Machine-learning estimates, not calculations

| Crystal | Symmetry | Case | Theory | Remark | Result |
|---|---|---|---|---|---|
| BAs | - | H on interstitial sites, q = +1, zinc-blende | surrogate r2SCAN | - | migration energy 0.68 eV |
| β-Ga2O3 | - | diffusing Se interstitials carrying total charge +4 | surrogate r2SCAN | - | diffusion barrier 1.21 eV |
| 4H-SiC | - | Al_C-Pd_C complex | ML-predicted HSE06 | - | binding energy (positive if they attract) (Al_C(-1) + Pd_C(0) → Al_C–Pd_C(-1)) 0.55 eV |
| bulk 2H-WSe2 | - | Mo-on-W substitution next to Se at a site normally held by W | ML-estimated HSE06 | - | pair binding energy (Mo_W(0) + Se_W(-1) → Mo_W–Se_W(-1)) 0 eV |
| 2H-WS2 | P63/mmc | chlorine atom occupying a sulfur site paired with germanium substituting for tungsten | estimated HSE06 | - | neutral binding energy 1.79 eV |
| wurtzite GaN | - | C_Ga-Re_Ga complex | estimated HSE06 | shallow levels aren't counted | transition level above valence band (+4/+3) 0.37 eV |
| monoclinic HfO2 | P21/c | P on O's site next to interstitial K | ML-predicted HSE06 | shallow levels aren't counted | +8/+6 level, VBM-referenced 0.99 eV |
| rutile TiO2 | - | substitutional Hf on the Ti site immediately neighbouring N on the O sublattice | ML-estimated HSE06 | shallow levels aren't counted | transition level above valence band (+4/-1) 1.55 eV |